Surrogate-model predictions

[ML-r2SCAN] θ-Al2O3, Lu_Al-V_Al pair [-3]: migration enthalpy = 2.75 eV
[ML-estimated HSE06] monoclinic HfO2 (space group P21/c), nearest-neighbour configuration of Cu substituting for Hf and an extra H atom between lattice sites: pair binding energy (Cu_Hf(0) + H_i(+1) → Cu_Hf–H_i(+1)) = 0.68 eV